# ML estimates for materials that may not exist (not first-principles results)

With ML-DFT-r2SCAN, we obtain for Sr4Ta2O9 (strontium tantalum oxide) (Immm, no. 71) an average electron effective mass of 1.0 m_e. Calculations on RbHg2AlTe4 (rubidium mercury aluminum telluride) (P3_121, no. 152) with ML-DFT-r2SCAN yield a formation energy from the elements of -0.6 eV per atom. Calculations on amorphous Sc0.8La0.2O1.5 on GaN with ML-r²SCAN with hybrid band edges (remark: a learned potential made the glass; this method failed a lab check) yield a conduction band offset E_c(insulator) − E_c(semiconductor) of 1.7 eV. Calculations on V(Ca) migration in CaMgAl4C4 (calcium magnesium aluminum carbide) (P-3m1, no. 164) (ion charge: 2, path: the easiest) with ML-r²SCAN on a learned potential's paths yield a diffusion energy barrier of 1.5 eV. Calculations on FeSrAsF (P4/nmm, no. 129) with ML-DFT-r2SCAN (remark: without LO-TO splitting) yield an ω_max(Γ) of 305 1/cm. Calculations on V(O) migration in rutile-type IrO2 (path: the easiest) with ML-r²SCAN on a learned potential's paths yield a diffusion energy barrier of 3.4 eV. Calculations on a neutral vacancy on the selenium sublattice in Ni3Se4 (nickel selenide) (Fd-3m, no. 227) (Se-rich chemical potentials) with ML-DFT-r2SCAN yield a formation enthalpy of 1.9 eV. With ML-DFT-r2SCAN, we obtain for the (101) surface plane of Ta3Co2P2 (tantalum cobalt phosphide) (I4mm, no. 107) a vacuum work function of 4.3 eV. Calculations on Dy2(CN2)3 (C2/m) with ML-r²SCAN+rVV10 yield a formation energy from the elements of -1.0 eV per atom. Calculations on the (11-20) surface plane of Ni2V5Sc2Ge4P8 (P3m1, no. 156) with ML-DFT-r2SCAN yield an energy of oxygen adsorption with the regularized-restored SCAN (r²SCAN) functional of -1.5 eV. Calculations on I41md TaAs(001) on Pm-3m CuAu3(111) with ML-r²SCAN+rVV10 (remark: this method failed a lab check) yield a work of separation (WoS) of 3.9 J/m². Calculations on amorphous La0.7P0.3O1.8 on GaAs with ML-r²SCAN with hybrid band edges (remark: a learned potential made the glass; this method failed a lab check) yield a conduction band offset E_c(insulator) − E_c(semiconductor) of 2.8 eV.